ML estimates (not calculations).

ML-r²SCAN with HSE06 band edges run on MgPd/Si(111) Schottky contact (remark: this method failed a lab check) finished: Schottky barrier to the conduction band = 0.58 eV
ML-r²SCAN run on GdAuO3 in Pnma, orthorhombic, T/K = 300 finished: isotopically pure lattice thermal conductivity = 7.2 W/m-K